* C16H34Cu2N8O2GeS4 (P-1, no. 2): ML-HSE06 estimated band gap 3.73 eV
* TiCuS2 (I4/mcm, no. 140): ML-HSE06 estimated band gap 0.00 eV
* K6Ca3TaSe2F13 (P-1, no. 2): ML-HSE06 estimated band gap 3.33 eV
* CsKCeF6 (P-31c, no. 163): ML-HSE06 estimated band gap 5.57 eV